Machine-learning estimates, not calculations

## Ru(10-11) [P6_3/mmc]/Ga(111) [Cmce] junction
surrogate r2SCAN+rVV10 results
ideal work of separation (W_sep): 3.9 J/m2

## Pm-3m Ti3AlC(111) on P-62m TaN(10-10)
surrogate r2SCAN+rVV10 results
ideal work of separation (W_sep): 5.9 J/m2

## Pb(100) [Fm-3m]/Ti3InN(100) [Pm-3m] junction
surrogate r2SCAN+rVV10 results
ideal work of separation (W_sep): 1.8 J/m2

## Ti(0001) [P6_3/mmc]/LaMg3(100) [Fm-3m] junction
surrogate r2SCAN+rVV10 results
ideal work of separation (W_sep): 2.4 J/m2

## MoO2(100) [P4_2/mnm]/FeF2(101) [P4_2/mnm] junction
surrogate r2SCAN+rVV10 results
remark: this method failed a lab check: work of separation
ideal work of separation (W_sep): 1.7 J/m2

## Co(100) [Fm-3m]/ZnSiAs2(100) [I-42d] junction
surrogate r2SCAN+rVV10 results
remark: this method failed a lab check: work of separation
ideal work of separation (W_sep): 2.3 J/m2

## ThGe(100) [Fm-3m]/CaNb2O4(100) [Pbcm] junction
surrogate r2SCAN+rVV10 results
remark: this method failed a lab check: work of separation
ideal work of separation (W_sep): 1.4 J/m2

## Co(0001) [P6_3/mmc]/ZnS(110) [F-43m] junction
surrogate r2SCAN+rVV10 results
remark: this method failed a lab check: work of separation
ideal work of separation (W_sep): 1.6 J/m2